Approximate values: calculated results with some random noise added.

Next is P on Si's site next to a vacancy of Hf in HfSiO4 (I41/amd) (remark: the host may rearrange around P_Si–v_Hf(+1); P_Si–v_Hf can rearrange into a lower defect), where approximate DFT-r2SCAN puts the (+1/-1) level relative to the valence band maximum at about 0.2 eV.
Approximate r2SCAN with HSE06 band edges predicts the Schottky barrier Φ$_{p}$ for a Sc$_{3}$La electrode on a-Al$_{2}$O$_{3}$ (remark: a learned potential made the glass; doubtful) to be about 4.9 eV.
Approximate DFT-HSE06 puts the energy for In-site substitution in the InP interior with respect to the main interfacial site for the Sn-on-Ga or Sn-on-In substitutional defect at the interface of In$_{0.5}$Ga$_{0.5}$As on (001) InP (1.43 x 10^14 cm^-2) at about 0.20 eV.
The predicted metastable (+5/+4) level's depth below the conduction band minimum for substitutional C on the O site in monoclinic HfO$_{2}$, using approximate DFT-HSE06, is 4.08 eV.
The approximate DFT-r2SCAN result for the (0/-1) level relative to the valence band maximum of substitutional Zr on the Hf site complexed with an O-site vacancy in monoclinic HfO$_{2}$ is 4.4 eV.
The approximate r2SCAN+rVV10 with HSE06 band edges number for the band offset VBM(BiClTe) − VBM(GeI$_{2}$) of GeI$_{2}$/BiClTe bilayer (remark: this method failed a lab check: barrier for holes) is about 0.80 eV.
Approximate DFT-HSE06 predicts the energy for Ga-site substitution in the GaAs interior with respect to the main interfacial site for the Ge-on-Ga or Ge-on-In substitutional defect at the interface of In$_{0.25}$Ga$_{0.75}$As on (001) GaAs (1.56 x 10^14 cm^-2) to be about 0.05 eV.
Result for substitutional S on Ge or Si sites at the Si$_{0.75}$Ge$_{0.25}$/Si(001) interface (0.84 x 10^14 cm^-2) (remark: the alloy is an ordered stand-in), approximate DFT-r2SCAN level, segregation energy relative to bulk silicon: -0.11 eV.
Going by approximate r2SCAN+rVV10 with HSE06 band edges, the band offset CBM(InOBr) − CBM(In$_{2}$Se$_{3}$-tet) for InOBr/In2Se3-tet bilayer should be about 0.07 eV.
Within the approximate DFT-r2SCAN approximation, the energy at the top of the highest solute-atom jump for vacancy-assisted diffusion of substitutional B on C sites in rock-salt TiC (Fm$\bar{3}$m) takes the value 1.93 eV.
System: YSb(100) (Fm$\bar{3}$m)/GeSe(100) (Pnma) (remark: this method failed a lab check: a barrier's change between two metals on one substrate); functional: approximate r2SCAN+rVV10 with HSE06 band edges; Schottky barrier Φ$_{p}$: 0.2 eV.
Approximate DFT-HSE06 | substitutional Cd on the Ga site complexed with substitutional Sn on the Ga site in GaN | binding energy for neutral defects (energy cost of separating the pair) | about 3.3 eV
In the case of substitutional Sb on the Si site complexed with a Si-site vacancy in zinc-blende Si$_{0.5}$Ge$_{0.5}$ (F$\bar{4}$3m, chemically ordered alloy) (remark: Sb_Si–v_Si(-1) can rearrange into a lower defect; Sb_Si–v_Si can rearrange into a lower defect), the binding energy for Fermi energy at mid-gap (energy cost of separating the pair) from approximate DFT-HSE06 is about 0.7 eV.
The binding energy for (F$_{C}$–Si$_{C}$)$^{+3}$ formed from F$_{C}^{+3}$ + Si$_{C}^{0}$ (energy cost of separating the pair) that approximate DFT-HSE06 assigns to substitutional F on the C site complexed with a Si antisite on the C site in 4H-SiC is 0.16 eV.
If approximate DFT-HSE06 is used for substitutional Fe on the Ga site complexed with substitutional P on the N site in GaN, the resulting binding energy for neutral defects (energy cost of separating the pair) is about -0.2 eV.
